According to ML-HSE06 with spin–orbit coupling, the interface of Ge with Si0.0625Ge0.90625Sn0.03125 on GaAs(001) (remark: this method failed a lab check) has a valence-band edge of Ge above that of Si0.0625Ge0.90625Sn0.03125 of 0.0 eV.

At the ML-HSE06 with spin–orbit coupling level, the interface of ZnCdSe (Zn fraction 0.4375) with InAlP (In fraction 0.875) on Cd0.375Mg0.625S0.125Se0.6875Te0.1875(001) (remark: this method failed a lab check) shows a valence-band edge of Zn0.4375Cd0.5625Se above that of In0.875Al0.125P of -0.4 eV.

According to ML-HSE06 with spin–orbit coupling, the interface of In0.4375Ga0.5625As0.6875P0.3125 with GaAs on GaAs(110) (remark: this method failed a lab check) has a valence-band edge of In0.4375Ga0.5625As0.6875P0.3125 above that of GaAs of 0.0 eV.

According to ML-HSE06 with spin–orbit coupling, the interface of InAs0.375P0.3125Sb0.3125 with In0.6875Ga0.3125As0.5Sb0.5 on GaSb(001) (remark: this method failed a lab check) has a valence-band edge of InAs0.375P0.3125Sb0.3125 above that of In0.6875Ga0.3125As0.5Sb0.5 of -0.2 eV.

At the ML-HSE06 with spin–orbit coupling level, the interface of Cd0.75Mg0.25S0.875Se0.125 with AlAsSb (Sb fraction 0.5625) on InP(001) (remark: this method failed a lab check) shows a valence-band edge of Cd0.75Mg0.25S0.875Se0.125 above that of AlAs0.4375Sb0.5625 of -1.7 eV.

According to ML-HSE06 with spin–orbit coupling, Si0.96875Sn0.03125/GaAs0.875Sb0.125 on GaAs(001) (remark: this method failed a lab check) has a valence-band edge of Si0.96875Sn0.03125 above that of GaAs0.875Sb0.125 of -0.2 eV.

At the ML-HSE06 with spin–orbit coupling level, the interface of CdS with InGaAs (In fraction 0.25) on InP(110) (remark: this method failed a lab check) shows a valence-band edge of CdS above that of In0.25Ga0.75As of -1.5 eV.

At the ML-HSE06 with spin–orbit coupling level, In0.4375Al0.5625As/In0.4375Al0.4375Ga0.125P on InP(001) (remark: this method failed a lab check) shows a valence-band edge of In0.4375Al0.5625As above that of In0.4375Al0.4375Ga0.125P of 0.2 eV.